Machine-learning estimates (not calculations):

formula  symmetry  case  method  remark  result
Y8SnAs3Te4  R-3m  -  ML-r2SCAN+rVV10  -  bulk modulus 72 GPa
AuIn2 on Cd2SeTe(001)  -  -  ML-r2SCAN  -  interface energy 0.49 J/m²
Ge5MoN6  P4/mmm  neutral N vacancy defect, N-rich chemical potentials  ML-r2SCAN  -  formation energy 0.43 eV
BaRhSb (barium rhodium antimonide)  P-6m2  Rh–Sb antisite pair, charge: 0  ML-r2SCAN+rVV10  -  energy to exchange two nearby atoms 1.61 eV
RbIn2PuBr6 (rubidium indium plutonium bromide)  Pnma  -  ML-r2SCAN+U  -  estimated band gap 1.73 eV
Sr2YMnO5  P21/m  -  ML-r2SCAN+U  -  bulk modulus 112 GPa
Li2CaB6Te2  Cm  H interstitial defect  an ML model of the study of a defect (r2SCAN, against HSE06's band edges)  further charges may be stable  defect's formation energy in mid-gap, under the growth that favours it 1.08 eV
MgS/Sn0.03125Ge0.96875 heterojunction on a (110) Hg0.0625Mg0.9375S substrate  -  -  ML-HSE06 + SOC  this method failed a lab check  electron barrier from the first layer into the second -0.64 eV
SiO2(001) [I-42d] with a TaS2(0001) [P6_3/mmc] overlayer  -  -  ML-r2SCAN+rVV10  this method failed a lab check  work of separation 0.60 J/m²
BaRaNb2Sn2N6  Pc  -  ML-r2SCAN  -  estimated band gap 1.72 eV
two-layer RbW2O2Br6  -  -  ML-r2SCAN+rVV10  this method failed a lab check  work of separation 0.240 J/m²
Sc2NiP (scandium nickel phosphide)  P2_1/m  (10-1) surface  ML-r2SCAN  -  work function 3.06 eV